Estimates, from a fitted model

Columns: ML-estimated Debye θ [K]; ML-estimated highest zone-center phonon frequency [cm^-1]; ML-estimated isotropic shear modulus [GPa]
Nb2P3 = 535, 443, 100
Bi14In3 = 101, 94.6, 10
V0.56Nb0.44 = 306, 297, 39
Cr9Mg2Lu = 421, 362, 63
LuPd0.4Rh0.6Ga = 234, 233, 38
Te8H5S2BrN3O (P-1) = 174, 1770, 10
Pb1.83Bi0.17Pd = 158, 142, 21
Nb3Mo7 = 399, 291, 90
tetragonal Hf3Al0.56Si1.44 (P4/mbm) = 332, 432, 90
Cs3Sc4Ni6GeSe9 = 228, 317, 26
As2Ni2Sm = 309, 276, 54
GaMg4Ni = 357, 313, 28
Tb2N3 = 391, 883, 79
ReFeAl2O6 = 576, 801, 90
EuZn1.5Mn0.5P2 = 315, 331, 42
FeCrEuAs2 = 246, 280, 35